| compound | symmetry | case | functional | mean of the two principal surface stresses (tension positive) [N/m] |
|---|---|---|---|---|
| CrS2Cl2 | #14 | (1 0 0) surface plane | ML-r2SCAN+rVV10 | 0.05 |